Estimated by a model fitted to DFT

{"compound": "CoSn2(100) (I4/mcm) on a DyH2(111) (Fm-3m) substrate", "method": "ML-estimated r²SCAN+rVV10", "W_sep [J/m²]": 1.41}
{"compound": "W(110) (Im-3m) on a RbPrSe2(10-14) (R-3m) substrate", "method": "ML-estimated r²SCAN+rVV10", "remark": "this method failed a lab check: work of separation", "W_sep [J/m²]": 1.39}
{"compound": "PtAl(100) (P2_13) on a CrGeTe3(0001) (R-3) substrate", "method": "ML-estimated r²SCAN+rVV10", "remark": "this method failed a lab check: work of separation", "W_sep [J/m²]": 0.74}
{"compound": "Mo3B2(110) (P4/mbm) on an YPt2(110) (Fd-3m) substrate", "method": "ML-estimated r²SCAN+rVV10", "W_sep [J/m²]": 4.24}
{"compound": "Re(0001)/Zr-terminated SrZrO3(010) (orthorhombic perovskite type) interface", "method": "ML-estimated r²SCAN+rVV10", "remark": "this method failed a lab check: a work of adhesion's change between two substrates", "W_sep [J/m²]": 1.64}
{"compound": "Fm-3m Co(110) on P63/mmc AuSn(10-11)", "method": "ML-estimated r²SCAN+rVV10", "W_sep [J/m²]": 3.02}
{"compound": "MgTa2O6(100) (P4_2/mnm) on an IrF3(10-11) (R-3c) substrate", "method": "ML-estimated r²SCAN+rVV10", "W_sep [J/m²]": 1.26}
{"compound": "TiN(100) (Fm-3m) on a HgIn(01-12) (R-3m) substrate", "method": "ML-estimated r²SCAN+rVV10", "W_sep [J/m²]": 1.05}